Properties predicted by machine learning for known or invented materials (not calculations):

| Crystal | Symmetry | System | Theory | Remark | Result |
|---|---|---|---|---|---|
| orthorhombic MnNiRb2S4 | Fddd | - | ML-r2SCAN+rVV10 | - | ΔEf -0.96 eV per atom |
| I4/mcm Ta2Si(101) on top of P42/mnm TiO2(100) | - | - | ML-r2SCAN+rVV10 with HSE06 band edges | this method failed a lab check | Schottky barrier to the conduction band 0.48 eV |
| La3Ga2RuO9 | Immm | - | ML-r2SCAN | - | estimated VBM–CBM gap 0.39 eV |
| monoclinic Al3ErN4(010) slab | Cm | from the bulk band edges | ML-r2SCAN | 4f levels left out | ionisation energy 4.23 eV |
| I4/mcm Ta2Ni(110) on Pn-3m Cu2O(110) | - | - | ML-r2SCAN+rVV10 | this method failed a lab check | ideal work of separation 4.94 J/m2 |
| 2L-Bi2Te3 | - | - | ML-r2SCAN+rVV10 | this method failed a lab check | W_sep 0.301 J/m2 |
| orthorhombic As10O15Sr | Cmce | - | ML-r2SCAN+U | without LO-TO splitting | highest optical phonon frequency at Γ 859 cm^-1 |
| germanium-tellurium-sulfur glass (33 at.% Ge, 52 at.% Te and 15 at.% S) | - | - | ML-r2SCAN+rVV10 | a learned potential made the glass | Young's modulus (Y) 21.8 GPa |